crystal  space group  functional  room-temperature resistivity [μΩ·cm]
CoInTh  P-62m, No. 189  ML-r²SCAN  60
CGe3Lu5  P63/mcm, No. 193  ML-r²SCAN  137
Ba7Ga2Si7Pd3W7  P-6m2  ML-PBEsol  78
Cu3RuZr4  P4/mmm, No. 123  ML-r²SCAN  48
As2La  Fd-3m, No. 227  ML-r²SCAN  59
AlCu2Te5  Pmm2, No. 25  ML-r²SCAN  59
LaMg2Zr  P2/m, No. 10  ML-r²SCAN  74
As32In27Nd10S4Te2  R-3m, No. 166  ML-r²SCAN  88